Estimates, from a fitted model

Each compound, then its ML-estimated band gap [eV]
Na9SbTe6 is 1.6
BaCeTe3Au is 1.2
Dy₀.₁Lu₀.₉VO₄ is 3.7
WPb₁.₉Cu₀.₁O₅ is 3.2
BiOsS (space group P21/c) is 0.62
Al0.61Ga0.39As is 2.1
Y4AlInS9 is 2.7
SrSm₆S₃O₇ is 4.0